# Predictions of a model fitted to DFT for possibly hypothetical materials (not simulated directly)

CaMg7Zn56O64 (calcium magnesium zinc oxide) (space group Cm, monoclinic) by ML-HSE06 hybrid DFT -> predicted band gap 2.77 eV
Ca2 Cl9 Cs5 Rb2 Te1 (space group C2, monoclinic) by ML-HSE06 hybrid DFT -> predicted band gap 3.48 eV
YSc2RhTe6 (yttrium scandium rhodium telluride) (space group Cmc21, orthorhombic) by ML-HSE06 hybrid DFT -> predicted band gap 0.77 eV
Fe3 Ga2 In1 O2 Pt6 (space group P4/mbm, tetragonal) by ML-HSE06 hybrid DFT -> predicted band gap 0.00 eV
Rb3K3Sn2O3I4 (space group P-3m1) by ML-HSE06 hybrid DFT -> predicted band gap 3.29 eV
Li5RuO4 (lithium ruthenium oxide) (space group C2/m, monoclinic) by ML-HSE06 hybrid DFT -> predicted band gap 2.36 eV
Cl1 Li1 Mg4 S4 (space group I4/mmm, tetragonal) by ML-HSE06 hybrid DFT -> predicted band gap 4.16 eV
Hf1 O7 Si2 V1 (space group C2, monoclinic) by ML-HSE06 hybrid DFT -> predicted band gap 3.55 eV
Cr3 Cs4 S8 Te4 V1 (space group P-4m2, tetragonal) by ML-HSE06 hybrid DFT -> predicted band gap 0.44 eV
B6 Ga4 H10 (space group P21/c, monoclinic) by ML-HSE06 hybrid DFT -> predicted band gap 3.77 eV
Ga1 Mg2 O6 Sb1 (space group Cc, monoclinic) by ML-HSE06 hybrid DFT -> predicted band gap 4.31 eV
K2ThSe3 (potassium thorium selenide) (space group C2/m, monoclinic) by ML-HSE06 hybrid DFT -> predicted band gap 3.44 eV
Hg5 O10 V2 (space group P21, monoclinic) by ML-HSEsol -> predicted band gap 2.83 eV
Ca5OF5 (space group C2/m) by ML-HSE06 hybrid DFT -> predicted band gap 0.00 eV
Fr5AgSb2 (francium silver antimonide) (space group R-3m, rhombohedral) by ML-HSE06 hybrid DFT -> predicted band gap 0.97 eV
ordered Cs0.625Li0.375Ta0.375Nb0.625O3 (space group P1, triclinic) by ML-DD-r2SCANH with spin-orbit coupling -> predicted band gap 4.87 eV
MnRhIrS4 (manganese rhodium iridium sulfide) (space group C2/m, monoclinic) by ML-HSE06 hybrid DFT -> predicted band gap 0.71 eV
rubidium hydrogen sulphate (RbHSO4) (space group P21/c, monoclinic) by ML-HSE06 hybrid DFT -> predicted band gap 7.47 eV
Ca14NiCoO16 (calcium nickel cobalt oxide) (space group P4/mmm, tetragonal) by ML-HSE06 hybrid DFT -> predicted band gap 4.19 eV
Ce2 Cs2 Mn1 Pd1 S6 (space group P21, monoclinic) by ML-HSE06 hybrid DFT -> predicted band gap 1.41 eV
Bi7 Cl1 O44 Rb8 Ti14 (space group P21/m, monoclinic) by ML-HSE06 hybrid DFT -> predicted band gap 3.19 eV
Nb4MoTe4 (space group I4/m) by ML-HSE06 hybrid DFT -> predicted band gap 0.00 eV
Y3BiO6 (yttrium bismuth oxide) (space group Pca21, orthorhombic) by ML-HSE06 hybrid DFT -> predicted band gap 3.23 eV
Br1 Cd1 I1 (space group R-3m, rhombohedral) by ML-HSE06+D3 -> predicted band gap 3.26 eV
Cu2Mo2Te5 (copper molybdenum telluride) (space group P3, trigonal) by ML-HSE06 hybrid DFT -> predicted band gap 0.05 eV
K8CeIn2P2O14 (space group P21/c) by ML-HSE06 hybrid DFT -> predicted band gap 3.31 eV
B2 Ca1 Ga2 O7 (space group R-3c, rhombohedral) by ML-HSE06 hybrid DFT -> predicted band gap 5.86 eV
Ca3IrN3 (calcium iridium nitride) (space group P63/m, hexagonal) by ML-HSE06 hybrid DFT -> predicted band gap 0.00 eV
Na3MgCo2O6 (sodium magnesium cobalt oxide) (space group C2, monoclinic) by ML-HSE06 hybrid DFT -> predicted band gap 2.95 eV
ordered Sn0.875Ge0.125O5S (space group P-1, triclinic) by ML-GW (G0W0@HSE06) -> predicted band gap 6.86 eV
Mn1 O4 Pt1 Rb1 Tl1 (space group I-4, tetragonal) by ML-HSE06 hybrid DFT -> predicted band gap 2.00 eV
Hf1 P2 S8 Se4 Sr5 (space group P1, triclinic) by ML-HSE06 hybrid DFT -> predicted band gap 2.57 eV